A machine-learned model estimated all of the following values to approximate the stated functional; they are not calculations or measurements. Some random noise has been added.

As for a single P2BeV defect in Ge, the vacancy-dopant cluster binding energy (amount by which the neutral cluster lies below all its isolated neutral parts) with surrogate HSE06 comes out at 3.73 eV.
Turning to a defect pair in SiGe, ordered as zinc blende (the real alloy is random) with an interstitial Nb atom next to a single In atom replacing Ge, the surrogate HSE06 pair stabilization energy (energy saved by combining two neutral defects into a neutral complex) amounts to 1.79 eV.
The predicted complex binding energy (sum of the two neutral formation energies minus that of the neutral pair) for substitutional P on the Si site and the Au_i defect in adjacent positions in the SiGe, ordered as zinc blende (the real alloy is random) lattice, using surrogate HSE06, is 0.7 eV.
Property: defect-pair binding energy; system: the Pd_Ge substitutional defect in the first coordination shell of the Zn_Si substitutional defect in SiGe (remark: all defects neutral); surrogate HSE06 value: about 0.80 eV.
Applied to a pair of adjacent defects in SiGe comprising one Sc atom in an interstitial position and the Se_Si substitutional defect (remark: all defects neutral), surrogate HSE06 gives the pair binding energy as about 1.3 eV.
According to surrogate HSE06, the total cluster binding energy for a single S2SbV defect in germanium (remark: all defects neutral) equals 6.0 eV.
With surrogate HSE06, the trapping energy (energy released when the neutral cluster binds one more neutral interstitial) for an interstitial Ru atom held at a vacancy with four Bi on neighbouring lattice sites in silicon is about 0.59 eV.
